# Estimates from a network trained on simulations for materials that may not exist (not simulated directly)

Calculations on HfNbO3 in Fd-3m with ML-r2SCAN meta-GGA yield a shear modulus of 98 GPa.